Calculated results with some random noise added

With approximate HSE06, we obtain for a single N atom replacing O adjacent to a vacancy on the O sublattice in litharge-type SnO a neutral complex dissociation energy of 0.65 eV.
Calculations on Ti on the Zr site paired with a F interstitial in monoclinic ZrO2 with approximate HSE06 (remark: Ti_Zr–F_i can rearrange into a lower defect; F_i can rearrange into a lower defect) yield a binding energy when E_F lies at mid-gap of -0.18 eV.
With approximate HSE06, we obtain for a vacant Mo site beside Nb at a Mo site in bulk 2H-MoS2 (remark: Nb_Mo–v_Mo(-3) may not be converged) a binding energy (positive if they attract) (Nb_Mo(-1) + v_Mo(-2) → Nb_Mo–v_Mo(-3)) of -0.65 eV.
With approximate HSE06, we obtain for the Zn vacancy paired with H at an interstitial site at nearest-neighbour distance in zinc-blende ZnSe in F-43m a complex binding energy with E_F at mid-gap of 1.62 eV.
Calculations on a complex of a Li atom occupying a Zn site and S in place of one O atom in wurtzite ZnO with approximate HSE06 (remark: Li_Zn probably holds its hole too weakly here) yield a defect-pair binding energy for Li_Zn(-1) + S_O(0) → Li_Zn–S_O(-1) of 0.23 eV.
With approximate HSE06, we obtain for the C_N substitutional defect adjacent to substitutional Li on the Al site in wurtzite AlN (remark: C_N–Li_Al can rearrange into a lower defect) a binding energy (positive if they attract) (Fermi level at the conduction band's bottom) of -1.73 eV.
With approximate HSE06, we obtain for Zn substituting for Al paired with Zn substituting for Al at nearest-neighbour distance in corundum (Al2O3) a binding energy (positive if they attract) (between neutral defects) of -0.36 eV.
Calculations on one W atom in place of a host Hf atom paired with the H interstitial at nearest-neighbour distance in HfZrO4 in Pc (an ordered alloy) with approximate HSE06 (remark: some electrons of W_Hf–H_i(-5) may be the host's own; W_Hf–H_i(-5) may not be converged; the host may rearrange around W_Hf–H_i(-5); some electrons of W_Hf(-4) may be the host's own) yield an energy gain upon W_Hf(-4) + H_i(-1) → W_Hf–H_i(-5) of 0.09 eV.
Calculations on Na on the Mg sublattice next to the Ti_Mg substitutional defect in periclase (MgO) with approximate HSE06 yield a neutral binding energy of 5.23 eV.
With approximate HSE06, we obtain for a nearest-neighbor pair of a Se_Si substitution and Se at a Si site in diamond cubic Si a binding energy for all-neutral constituents of 2.27 eV.
With approximate HSE06, we obtain for a complex of N on the O sublattice and the V_O defect at nearest-neighbour separation in cubic Sc2O3 a binding energy (positive if they attract) (N_O(+2) + v_O(+2) → N_O–v_O(+4)) of -0.73 eV.
Calculations on the O interstitial and Zr on the Y sublattice side by side in bixbyite Y2O3 with approximate HSE06 yield a neutral complex dissociation energy of 2.97 eV.
With approximate HSE06, we obtain for Si at a Hf site next to a Ta atom occupying a Hf site in o-HfO2 in Pca21 (remark: some electrons of Si_Hf–Ta_Hf(-6) may be the host's own; Si_Hf–Ta_Hf(-6) may not be converged; the host may rearrange around Si_Hf–Ta_Hf(-6); some electrons of Ta_Hf(-4) may be the host's own) a binding energy associated with Si_Hf(-2) + Ta_Hf(-4) → Si_Hf–Ta_Hf(-6) of -0.45 eV.
With approximate HSE06, we obtain for Ti at a site normally held by Si paired with the O_i defect at nearest-neighbour distance in 4H-SiC a binding energy when E_F lies at mid-gap of 1.14 eV.
With approximate HSE06, we obtain for a complex of an In_Ga substitution and interstitial fluorine in wurtzite GaN (remark: In_Ga–F_i(+1) is lower with its parts further apart; In_Ga–F_i can rearrange into a lower defect; the host may rearrange around In_Ga–F_i(+1); F_i can rearrange into a lower defect) a complex binding energy, In_Ga(0) + F_i(+1) → In_Ga–F_i(+1) of -0.62 eV.
With approximate HSE06, we obtain for a nearest-neighbor pair of Sn in place of one Ge atom and N replacing a Ge atom in Ge-I a binding energy (positive if they attract) (between neutral defects) of 0.15 eV.
Calculations on the Si monovacancy with the H interstitial as its nearest neighbour in low quartz (SiO2) with approximate HSE06 yield a binding energy associated with v_Si(-1) + H_i(+1) → v_Si–H_i(0) of 4.38 eV.
Calculations on the Cd_Ga-Zn_Ga pair in zinc-blende GaP with approximate HSE06 yield a reaction energy gain for Cd_Ga(-1) + Zn_Ga(-1) → Cd_Ga–Zn_Ga(-2) of -0.11 eV.
With approximate HSE06, we obtain for the O_i-O_i pair in hexagonal La2O3 a defect-pair binding energy for O_i(0) + O_i(0) → O_i–O_i(0) of -0.48 eV.
Calculations on Al on Si's site next to C on N's site in Si2N2O in Cmc21 with approximate HSE06 yield a binding energy of the -1 complex of -0.75 eV.
With approximate HSE06, we obtain for a complex of Hf on the Al site and a missing Al atom in rhombohedral LaAlO3 (remark: the host may rearrange around Hf_Al–v_Al(+2); the host may rearrange around v_Al(+1)) a binding energy of the +2 complex of -0.35 eV.
Calculations on the 1NN complex of a single As atom replacing Ge with the As_Ge substitutional defect in rutile GeO2 with approximate HSE06 yield a E_B (neutral) of 0.73 eV.
Calculations on Al on the Zn site paired with a F atom at an interstitial site in crystalline InGaZnO4, with Ga and Zn ordered in rows with approximate HSE06 (remark: the host may rearrange around Al_Zn–F_i(+1); F_i can rearrange into a lower defect) yield a binding energy (positive if they attract) (Fermi level at the valence band's top) of -0.01 eV.
Calculations on the first-neighbour pair formed by a vacant O site and one La atom in place of a host Hf atom in hafnon, HfSiO4 with approximate HSE06 yield an energy gain upon La_Hf(0) + v_O(+2) → La_Hf–v_O(+2) of 1.05 eV.